Machine-learning estimates, not calculations

Calculations on Co atom at an interstitial site carrying total charge 0 in SiGe, ordered as zinc blende (the real alloy is random) with ML-r2SCAN yield a migration energy of 0.42 eV.